Machine-learning estimates, not calculations

According to ML-estimated HSE06, Na at an interstitial site paired with substitutional S on the O site at nearest-neighbour distance in monoclinic HfO2 (remark: shallow levels aren't counted) has a thermodynamic charge transition level (+5/+3) from the valence band of 1.29 eV.